Learned estimates of DFT results (not simulated directly):

When In0.5Ga0.5As0.9375Sb0.0625/AlAs0.8125P0.1875 on Zn0.25Cd0.75Se(001) is calculated with ML-HSE06 + spin-orbit coupling (remark: this method failed a lab check), the electron barrier from the first layer into the second is 0.55 eV. We ran ML-DFT (r2SCAN) on Li3TaTi4N8 (C2/c) and found that its estimated band gap is 0.78 eV. When MgSnAs2 (I-42d) is calculated with ML-DFT (r2SCAN), the static dielectric constant is 12.1. When AlHgO4 (C2/c) is calculated with ML-hybrid DFT (HSE06), the electronic permittivity is 3.91. When the orthorhombic FeAl3Si2(001)/trigonal GeO2(10-10) interface is calculated with ML-r2SCAN+rVV10 with HSE06 band edges (remark: this method failed a lab check), the electron barrier is 0.70 eV. When monolayer WSSe (S side down) on Zn(10-10) is calculated with ML-r2SCAN+rVV10, the unrelaxed work of separation is 0.42 J/m². We ran ML-r2SCAN, quasi-harmonic to first order on ZrTi4C5 (R-3m) and found that its mean linear thermal expansion at 300 K by r2SCAN is 6.4 10⁻⁶/K. We ran ML-DFT (r2SCAN) on RbLiSe (P4/nmm) and found that its shear modulus is 13.9 GPa. When Ba2CuTeO6 (I4/mmm) is calculated with ML-DFT (r2SCAN) (remark: without LO-TO splitting), the highest zone-center phonon frequency is 705 cm⁻¹. When CuPt4Se8 (R3m) is calculated with ML-hybrid DFT (HSE06), the estimated band gap is 0.00 eV. We ran ML-DD-RSH-CAM on a Cu atom occupying an As lattice site (CuAs) in ZnSnAsP (I2_12_12_1) (remark: further charges may be stable) and found that its transition level above valence band (0/-1) is 0.70 eV. When a neutral Rh monovacancy (VRh) in Ni4Rh3Ir (P6_3/mmc) (Rh-rich regime) is calculated with ML-DFT (PBEsol), the formation energy is 1.54 eV. When Fm-3m NaF(100) on Pm-3m BaZrO3(110) is calculated with ML-r2SCAN+rVV10 (remark: this method failed a lab check), the work of separation is 0.58 J/m². When Cu4SbAs3P8Se24 (R-3) is calculated with ML-r2SCAN and r2SCAN+rVV10, the static dielectric constant is 14.3. We ran ML-r2SCAN+U on SrMg2NiF8 (P-1) and found that its hole mass is 17.4 m_e. When Ni2ReO6 (P4_2/mnm) is calculated with ML-hybrid DFT (HSE06), the electronic permittivity is 10.5.